# Learned estimates of DFT results for materials that may not exist (not simulated directly)

According to ML-r2SCAN+rVV10, cubic lead telluride (110) with an orthorhombic BaPd (010) overlayer (remark: this method failed a lab check) has a work of separation per unit area of 0.95 J m-2.